Rough figures, taken from calculations and perturbed at random

Crystal  Symmetry  System  Method  Remark  Result
α-Al2O3  R-3c  nearest-neighbour configuration of the Zn_Al substitutional defect and one Si atom in place of a host Al atom  approximate HSE06  -  thermodynamic charge transition level (+1/0) from the valence band 1.05 eV
HfZrO4  Pc  substitutional C on the O sublattice paired with a F atom occupying an O site, an ordered alloy  approximate HSE06  the host may rearrange around C_O–F_O(+7); C_O–F_O(+7) may not be converged; the host may rearrange around C_O(+6); C_O(+6) may not be converged  complex binding energy for total charge +7 -1.02 eV